MgAs2 [I4122, #98], substitutional carbon on the arsenic site (C_As) / ML-r²SCAN with HSE06 band edges (remark: further charges may be stable) / transition level above valence band (0/-1): 0.5 eV
Al3YN4 [Cm, #8], substitutional germanium on the nitrogen site (Ge_N) / ML-r²SCAN with HSE06 band edges (remark: further charges may be stable) / transition level above valence band (0/-1): 2.1 eV
UAcN3 [Pm-3m, #221], actinium vacancy defect (Vac_Ac) / ML-DD-RSH-CAM (remark: further charges may be stable) / transition level above valence band (0/-1): 0.4 eV
Ga2BaGe2O8 [P21/c, #14], substitutional potassium on the barium site (K_Ba) / ML-r²SCAN with HSE06 band edges (remark: further charges may be stable) / transition level above valence band (0/-1): 1.6 eV
ZnBeSi2P4 [I-4, #82], substitutional nickel on the zinc site (Ni_Zn) / ML-HSE06 hybrid DFT (remark: further charges may be stable) / transition level above valence band (0/-1): 1.2 eV
TiMgLa2O6 [P21/c, #14], lanthanum-on-titanium antisite (La_Ti) / ML-r²SCAN with HSE06 band edges (remark: further charges may be stable) / transition level above valence band (0/-1): 1.0 eV
Si16SeS31 [C2, #5], sulfur-on-selenium antisite (S_Se) / ML-r²SCAN with HSE06 band edges (remark: further charges may be stable) / transition level above valence band (0/-1): 3.1 eV
Be2GeCN4 [I-4], C on Ge's site / ML-HSE06 hybrid DFT (remark: further charges may be stable) / transition level above valence band (0/-1): 4.1 eV